Machine-learning estimates, not calculations

When monoclinic BiVO₄(111̄) on top of ilmenite-type CaSnO₃(0001) is calculated with ML-estimated r2SCAN+rVV10, the work of separation is 0.83 J/m².